Surrogate-model predictions

Crystal & Method & Remark & Work of separation [J/m2] \\
\hline
YNi$_{2}$(110) on a TiSe(10$\bar{1}$0) substrate & estimated r²SCAN+rVV10 & - & 2.19 \\
Bi$_{2}$TeO$_{6}$(010) on a CaHCl(001) substrate & estimated r²SCAN+rVV10 & - & 0.63 \\
SrRuO$_{3}$(100) on a hexagonal La(0001) substrate & estimated r²SCAN+rVV10 & - & 3.86 \\
V$_{2}$B$_{3}$(111) on a ScSi(001) substrate & estimated r²SCAN+rVV10 & - & 2.61 \\
GaP(110) on a Sc$_{2}$S$_{3}$(001) substrate & estimated r²SCAN+rVV10 & - & 1.2 \\
ZrSiS(001) on an YNi$_{2}$(111) substrate & estimated r²SCAN+rVV10 & - & 2.19 \\
CdTe(110) on a hexagonal CdS(11$\bar{2}$0) substrate & estimated r²SCAN+rVV10 & - & 0.24 \\
ZrIr$_{3}$(100) on an IrO$_{2}$(110) substrate & estimated r²SCAN+rVV10 & - & 3.88 \\
RuB$_{2}$(100) on a ZrB$_{12}$(111) substrate & estimated r²SCAN+rVV10 & - & 4.68 \\
Mg(0001) on a HfMo$_{2}$(100) substrate & estimated r²SCAN+rVV10 & - & 2.71 \\
CaGeN$_{2}$(100) on a SnTe(100) substrate & estimated r²SCAN+rVV10 & - & 1.42 \\
V$_{3}$Ge(100) on an AlF$_{3}$(10$\bar{1}$4) substrate & estimated r²SCAN+rVV10 & this method failed a lab check: work of separation & 0.97 \\